Learned estimates of DFT results:

Calculations on the (13-1) surface of KBaPtAu2 (space group C2/m) with ML-r²SCAN yield a specific surface energy of 0.45 J m⁻².
Calculations on a vanadium dopant on a silver site in Ag₃BO₃ (space group R3̄c) with ML-r2SCAN with HSE06 band edges (remark: further charges may be stable) yield a (1+/0) donor level above the valence band of 1.94 eV.
With ML-HSE06, we obtain for melt-quenched amorphous Ga₁₁Ge₇As₄₅Te₃₇ (at.%) (remark: a learned potential made the glass) a predicted band gap excluding tail states of 1.47 eV.
With ML-r²SCAN, we obtain for Zr2O (space group Pbcn) a compression modulus of 168 GPa.
Calculations on amorphous B74Cu19Si7 oxide with ML-r2SCAN+rVV10 (remark: a learned potential made the glass) yield an energy of formation of -2.36 eV/atom.
Calculations on NaSr₃Ga (space group Cmcm) with ML-r2SCAN+rVV10, from the Fermi surface yield a mean intraband plasma frequency of 2.23 eV.
Calculations on dilute-limit Sn incorporation in bcc Cu with ML-r²SCAN yield an enthalpy of dissolution of the solute from its elemental form of 0.59 eV.
With ML-r²SCAN, we obtain for Ni₁₂Au₆C (space group R3̄) a plasma energy of 3.14 eV.
With ML-r²SCAN, we obtain for LaCoLuSn2 (space group P4/nmm) a plasma energy of 2.20 eV.
With ML-r2SCAN+rVV10, we obtain for the (0001) surface of Tl₂Te₃I₂ (space group R3̄m) an ionization potential of 5.71 eV.
With ML-r²SCAN, we obtain for Os₃Sb in contact with ZrO₂ (remark: a learned potential made the glass) an unrelaxed interfacial separation energy per unit area of 0.33 J m⁻².
With ML-r2SCAN+rVV10 with HSE06 band edges, we obtain for monoclinic InTaO₄(010) with a cubic SrO(100) overlayer a valence band offset ΔEv (positive if lower in InTaO₄) of 0.94 eV.
With ML-r²SCAN, we obtain for ScCuGa₂ (space group Fm3̄m) a compression modulus of 100 GPa.
Calculations on the (102) surface of Cr(IO₃)₂ (space group P2₁) (from the bulk band edges) with ML-r²SCAN yield an ionization potential of 6.26 eV.
Calculations on the LaSc₀.₅In₀.₅O₃/BaSnO₃ interface, pseudomorphic on PrScO₃(001) with an ML model of a dielectric-dependent hybrid with spin–orbit coupling (remark: this method failed a lab check) yield a conduction band offset ΔEc (positive if lower in LaSc₀.₅In₀.₅O₃) of -3.64 eV.
With ML-r²SCAN, we obtain for ZnSbP (space group Pmn21) a plasma energy of 2.58 eV.